BrNaO4 is described by an ML-estimated thermal conductivity λ of 2.0 W/(m K).